These calculated values have been blurred a little, so none is exact

Q: What does approximate r2SCAN give for mobile interstitial La in charge state +3 in BN (zinc-blende) (remark: In r2SCAN a form with the displaced host atom further from the guest, or the host further rearranged, lies up to 1.0 eV below the lowest compact form)?
A: The long-range migration barrier (in all three dimensions) is 3.86 eV.